Machine-learning estimates, not calculations

HfSiO4 [#141], H(i)-Ge(Si) complex
functional: surrogate HSE06
remark: shallow levels aren't counted
transition level (+1/-1) above Ev: 4.52 eV

diamond cubic Si [#227], Co(i)-C(i) complex
functional: surrogate HSE06
remark: shallow levels aren't counted
acceptor level (0/-1) above Ev: 0.87 eV